Values estimated by a neural network for known or invented materials (not simulated directly).

MgCa₂P₂(110) [Cmc2₁], from the bulk band edges
functional: ML-HSE06
IP: 3.82 eV

PtV₆Mn₆SO₂₆(010) [Cc], from the bulk band edges
functional: ML-HSE06
IP: 6.95 eV

TiAlScO₅(001) [Cm], from the bulk band edges
functional: ML-HSE06
IP: 7.45 eV

Li3Cd4VS8 [P-4], (110) surface, from the bulk band edges
functional: ML-HSE06
IP: 6.50 eV

Li₂FrP(021) [Pmmn], from the bulk band edges
functional: ML-HSE06
IP: 2.83 eV

ScZnCuTe₃(110) [C2/m], from the bulk band edges
functional: ML-HSE06
IP: 5.13 eV

GaLuO₄(111̄) [C2/c], from the bulk band edges
functional: ML-r2SCAN+U
IP: 6.11 eV

NiSb2F12 [P-1], (101) surface, from the bulk band edges
functional: ML-r2SCAN+rVV10
IP: 10.39 eV

C₁₃H₁₄N₆O₃(010) [P1̄], from the bulk band edges
functional: ML-r2SCAN
IP: 5.50 eV

MgSiO₃(32̄1̄2) [R3̄], from the bulk band edges
functional: ML-r2SCAN
IP: 7.90 eV

Zn₃Li₂K₂S₅(101) [I4̄], from the bulk band edges
functional: ML-HSE06
IP: 5.43 eV

In₂Te₃(010) [P2₁/c], from the bulk band edges
functional: ML-r2SCAN+rVV10
IP: 5.31 eV